Compound & Space group & Theory & E$_{g}$ (r2SCAN+SOC) [eV] \\
\hline
C$_{6}$H$_{2}$Cl$_{4}$ & P2$_{1}$/c & ML-r2SCAN+SOC & 3.81 \\
Ra2Cu4SiAt2O15 & P312 & ML-r2SCAN+SOC & 0.70 \\
LaGdH$_{2}$Cl$_{4}$ & P$\bar{6}$m2 & ML-r2SCAN+SOC & 3.57 \\
langasite-type La$_{3}$Ga$_{5}$HfO$_{14}$ & - & ML-r2SCAN+SOC & 4.41 \\
K2Te5 & Cmcm & ML-r2SCAN+SOC & 0.30 \\
CsK3S2 & P-4m2 & ML-r2SCAN+SOC & 2.65 \\
Tl$_{2}$AgBr$_{2}$I & Cmc2$_{1}$ & ML-r2SCAN+SOC & 2.41 \\
Rb$_{2}$ZrBr$_{6}$ (rubidium zirconium bromide) & Fm$\bar{3}$m & ML-r2SCAN+SOC & 2.93 \\
TlInBiO$_{4}$F & P4/mmm & ML-r2SCAN+SOC & 1.22 \\
Rb$_{2}$Ag$_{2}$HgCl$_{6}$ (rubidium silver mercury chloride) & C2/m & ML-r2SCAN+SOC & 1.95 \\
InAsS$_{3}$ & Cm & ML-r2SCAN+SOC & 1.17 \\
Na$_{2}$Sr$_{2}$ScNb$_{7}$O$_{22}$ & Pn$\bar{3}$ & ML-r2SCAN+SOC & 2.43 \\
Cu$_{6}$Cd$_{3}$As$_{4}$S$_{12}$ & R3 & ML-r2SCAN+SOC & 0.87 \\
Ca$_{7}$ZrN$_{6}$ (calcium zirconium nitride) & C2/m & ML-r2SCAN+SOC & 1.36 \\
CaAl2P2Te & R3m & ML-r2SCAN+SOC & 0.73 \\
Ca$_{2}$InF$_{7}$ (calcium indium fluoride) & P2$_{1}$/c & ML-r2SCAN+SOC & 6.20 \\